- BaSr2Hf2O7 (space group P42/mnm), (111) surface: ML-r²SCAN surface energy 1.25 J/m2
- Pt₅TaTi₄(112) surface (space group P4/mmm): ML-r²SCAN surface energy 2.18 J/m2